According to ML-r2SCAN meta-GGA, CaN$_2$·H$_2$O (Pnma, #62) has an electronic dielectric constant of 3.01.
At the ML-r2SCAN and r2SCAN+rVV10 level, In$_7$BP$_8$ (F-43m, #216) shows an electronic dielectric constant of 10.0.
At the ML-r2SCAN and PBEsol level, Sr$_3$AgBiO$_6$ (R-3c, #167) shows an electronic dielectric constant of 4.80.
According to ML-HSE06 hybrid DFT, Sr$_4$Nb$_2$O$_9$ (C2/c, #15) has an electronic dielectric constant of 3.73.
According to ML-r2SCAN meta-GGA, C$_{32}$H$_{34}$ (P-1, #2) has an ε$_∞$ (r2SCAN) of 2.92.
According to ML-HSE06 hybrid DFT, Sb$_2$Te$_3$ (P2$_1$/m, #11) has an electronic dielectric constant of 27.7.
According to ML-r2SCAN meta-GGA, KLi$_2$Be$_2$ZnP$_3$ (P1, #1) has an electronic dielectric constant of 6.95.
According to ML-HSE06 hybrid DFT, Ba$_2$YBiO$_6$ (C2/m, #12) has an electronic dielectric constant of 4.11.
According to ML-HSE06 hybrid DFT, Ag$_2$SiS$_3$ (I-4, #82) has an electronic dielectric constant of 5.63.
At the ML-HSE06, on the structure from r2SCAN+U level, Ga3CrO6 (Amm2) shows an electronic dielectric constant of 3.87.
At the ML-r2SCAN meta-GGA level, Ag$_2$CdSiS$_4$ (I-42m, #121) shows an ε$_∞$ (r2SCAN) of 5.87.
According to ML-HSE06 hybrid DFT, Rb$_6$Na$_3$AlB$_2$Se$_9$ (P2$_1$/m, #11) has an electronic dielectric constant of 3.57.
At the ML-HSE06 hybrid DFT level, Tl$_{16}$Hg$_7$WTe$_{16}$ (P1, #1) shows an electronic dielectric constant of 12.4.
At the ML-HSE06 hybrid DFT level, ScO$_2$ (C2/m, #12) shows an electronic dielectric constant of 3.99.
According to ML-HSE06 hybrid DFT, Ag$_2$Te$_2$O$_7$ (Imma, #74) has an electronic dielectric constant of 4.64.
According to ML-HSE06 hybrid DFT, Na$_3$Ca$_4$(N$_3$)$_3$F$_8$ (C2/m, #12) has an electronic dielectric constant of 2.16.
According to ML-r2SCAN0, Dy$_2$Pd$_2$O$_7$ (Fd-3m, #227) has an electronic dielectric constant of 6.31.
At the ML-HSE06 hybrid DFT level, Fr2LiTaS4 (C2221) shows an electronic dielectric constant of 3.57.
At the ML-r2SCAN and HSE06 level, BaCrReO6 (P-31c) shows an electronic dielectric constant of 4.32.
At the ML-HSE06 hybrid DFT level, YAl7O12 (P3121) shows an electronic dielectric constant of 3.14.
According to ML-r2SCAN meta-GGA, CaBeAg$_2$SnO$_5$ (P2$_1$/c, #14) has an ε$_∞$ (r2SCAN) of 4.77.
According to ML-HSE06 hybrid DFT, LiSm$_2$YTe$_5$ (C2/m, #12) has an electronic dielectric constant of 7.77.
According to ML-r2SCAN meta-GGA, YCrO$_3$ (R3c, #161) has an electronic dielectric constant of 5.15.
At the ML-HSE06 hybrid DFT level, SrMnGe$_2$O$_7$ (P2$_1$2$_1$2$_1$, #19) shows an electronic dielectric constant of 3.79.